Estimates for ideal, clean interfaces

Calculations on a Cu(100) [Fm-3m]/Co(110) [Fm-3m] junction with ML-r²SCAN+rVV10 yield a work of separation of 3.1 J/m². With ML-r²SCAN+rVV10, we obtain for a NbGa3(001) [I4/mmm]/BaSiN2(010) [Cmce] junction (remark: this method failed a lab check: work of separation) a work of separation of 0.6 J/m². Calculations on a MgPd(111) [Pm-3m]/AlAs(111)B [F-43m] junction with ML-r²SCAN+rVV10 (remark: this method failed a lab check: work of separation) yield a work of separation of 2.3 J/m². With ML-r²SCAN+rVV10, we obtain for a SrMg(111) [Pm-3m]/B(10-11) [R-3m] junction (remark: this method failed a lab check: work of separation) a work of separation of 2.8 J/m². With ML-r²SCAN+rVV10, we obtain for an Ag2BaGeS4(001) [I-42m]/SiO2(001) [P41212] junction a work of separation of 1.6 J/m². With ML-r²SCAN+rVV10, we obtain for Fd-3m LiGa(100) on P63/mmc MoTe2(0001) (remark: this method failed a lab check: work of separation) a work of separation of 0.4 J/m². Calculations on a SrCaGe(001) [Pnma]/HfO2(111) [Fm-3m] junction with ML-r²SCAN+rVV10 yield a work of separation of 0.8 J/m². Calculations on a V3Ge(110) [Pm-3n]/KH(100) [Fm-3m] junction with ML-r²SCAN+rVV10 (remark: this method failed a lab check: work of separation) yield a work of separation of 1.2 J/m².